# Neural-network predictions for known or invented materials (not calculations)

compound; symmetry; system; theory; mean lattice thermal conductivity with one isotope of each element at 300 K by the Boltzmann equation in r2SCAN [W/(m K)]
IrNaCs2H6; P-3m1, no. 164; temperature: 300; ML-r²SCAN; 2.40
CsAl3Ga2Te8; P2; temperature: 300; ML-r2SCAN+rVV10; 0.92
In5LuS6; P21/m, no. 11; -; ML-r2SCAN+rVV10; 0.91
AlZn2LiS4; I-42m, no. 121; -; ML-r²SCAN; 16.0